{"formula": "PbCu3V2O8F2", "sg": "Ibam", "xc": "ML-r2SCAN meta-GGA", "remark": "without LO-TO splitting", "highest Γ-point phonon frequency [cm^-1]": 909}
{"formula": "Hf4 In15 Sc6", "sg": "Pnnm", "xc": "ML-r2SCAN meta-GGA", "modulus of elasticity in shear [GPa]": 46}
{"formula": "Fe5 Ir2 Ni1", "sg": "I4/mmm", "xc": "ML-r2SCAN meta-GGA", "predicted band-gap energy [eV]": 0.0}
{"formula": "Ag1 Eu2 Na4 O11 Sb1 Si2", "sg": "P21", "xc": "ML-PBEsol+U", "total (electronic + ionic) dielectric constant": 12}
{"formula": "Th3P4-type Pa3As4", "case": "migration of the Pa vacancy, path: the easiest", "xc": "ML-r2SCAN on a learned potential's paths", "migration barrier [eV]": 2.5}
{"formula": "Fd-3m lanthanum hafnate (110)/Fm-3m cesium hydride (110), fit 2", "xc": "ML-r2SCAN+rVV10 with HSE06 band edges", "Ev(La2Hf2O7) - Ev(CsH) [eV]": -2.0}
{"formula": "CuInS2", "sg": "P-4m2", "case": "Zr on In's site", "xc": "ML-r2SCAN with HSE06 band edges", "remark": "further charges may be stable", "E(+1/0) - E_VBM [eV]": 1.1}
{"formula": "Ga2 Ge2 In1", "sg": "I4/mmm", "xc": "ML-r2SCAN meta-GGA", "mean linear CTE at 300 K [ppm/°C]": 18}
{"formula": "I4/mmm lithium cyanamide (101) covered by R-3m PdCoO2(01-12)", "xc": "ML-r2SCAN+rVV10", "remark": "this method failed a lab check", "work of separation [J m⁻²]": 0.8}
{"formula": "B4 Fe6 Y1 Zr1", "sg": "Pmmm", "case": "(011) surface", "xc": "ML-r2SCAN meta-GGA", "WF [eV]": 3.7}
{"formula": "As2Se2S", "sg": "Pnma", "case": "(100) surface", "xc": "ML-r2SCAN+rVV10", "surface energy σ [J m⁻²]": 0.2}
{"formula": "Cs1 H1 Se1", "sg": "Pnna", "xc": "ML-HSE06 hybrid DFT", "predicted band-gap energy [eV]": 3.9}
{"formula": "Cu3 O8 P2", "sg": "P21/c", "xc": "ML-r2SCAN meta-GGA", "remark": "without LO-TO splitting", "highest Γ-point phonon frequency [cm^-1]": 1112}
{"formula": "antimony(0001)/dititanium nitride (110)", "xc": "ML-r2SCAN+rVV10", "remark": "this method failed a lab check", "work of separation [J m⁻²]": 2.4}
{"formula": "O12 Pb1 Ti4 Y2", "sg": "I4/mmm", "xc": "ML-HSE06 hybrid DFT", "ε_inf": 5.4}
{"formula": "F12 Fr2 Ga3 Na1", "sg": "R-3m", "xc": "ML-r2SCAN meta-GGA", "effective mass of holes [mₑ]": 17}
{"formula": "Pu4 Rb1 Rh5", "sg": "P21/c", "xc": "ML-r2SCAN meta-GGA", "remark": "without LO-TO splitting", "highest Γ-point phonon frequency [cm^-1]": 191}
{"formula": "Ca1 Ru1 Se5 Si1", "sg": "P21", "case": "(100) surface, from the bulk band edges", "xc": "ML-r2SCAN meta-GGA", "ionization potential (IP) [eV]": 5.3}
{"formula": "Ir2 Sn1 Y5", "sg": "I4/mcm", "xc": "ML-r2SCAN meta-GGA", "ΔEf [eV atom⁻¹]": -0.8}
{"formula": "Bi5 Hf3 Rh1 Ta6", "sg": "Pm", "xc": "ML-r2SCAN meta-GGA", "electron-phonon resistivity at 300 K [micro-ohm cm]": 75}
{"formula": "Cu1 Ge1 P3 Si1", "sg": "Cc", "case": "vacant Si site", "xc": "ML-DD-RSH-CAM", "remark": "further charges may be stable", "E(+1/0) - E_VBM [eV]": 0.0}
{"formula": "amorphous SiO2/HfO2 with an oxide layer of 50% In and 50% U", "xc": "ML-r2SCAN meta-GGA", "remark": "a learned potential made the glass; this method failed a lab check; the HfO2 is largely crystalline", "ΔVt [V]": -0.13}
{"formula": "In0.1875Al0.8125As/InAs0.8125Sb0.1875 on GaSb(001)", "xc": "ML-HSE06 + spin-orbit coupling", "remark": "this method failed a lab check", "Ec(InAs0.8125Sb0.1875) - Ec(In0.1875Al0.8125As) [eV]": -0.9}
{"formula": "Pnma BaCu2S2(001) on I41/amd ZrSiO4(100)", "xc": "ML-r2SCAN+rVV10", "remark": "this method failed a lab check", "work of separation [J m⁻²]": 0.9}
{"formula": "Ca1 Co2 N1 Sb1", "sg": "Cmcm", "xc": "ML-r2SCAN meta-GGA", "predicted band-gap energy [eV]": 0.0}
{"formula": "Tl(SO4)F", "sg": "C2/c", "xc": "ML-HSE06 hybrid DFT", "predicted band-gap energy [eV]": 3.6}
{"formula": "Mo6 V1 W1", "sg": "Cmmm", "xc": "ML-r2SCAN meta-GGA", "plasma frequency ωp [eV]": 7.2}
{"formula": "Ba3Sc2O5F2", "sg": "I4/mmm", "xc": "ML-HSE06 hybrid DFT", "predicted band-gap energy [eV]": 5.3}
{"formula": "interface of germanium with In0.125Al0.875As0.125P0.875 on GaAs(001)", "xc": "ML-HSE06 + spin-orbit coupling", "remark": "this method failed a lab check", "Ec(In0.125Al0.875As0.125P0.875) - Ec(Ge) [eV]": -0.2}
{"formula": "TiBeGe", "sg": "P63/mmc", "xc": "ML-r2SCAN meta-GGA", "r2SCAN plasma frequency [eV]": 2.7}
{"formula": "Au2 Cu6 Rh1", "sg": "P6/mmm", "case": "(10-11) surface", "xc": "ML-r2SCAN meta-GGA", "WF [eV]": 4.7}
{"formula": "UBi3H8Se3S", "sg": "P-1", "xc": "ML-r2SCAN meta-GGA", "predicted band-gap energy [eV]": 0.5}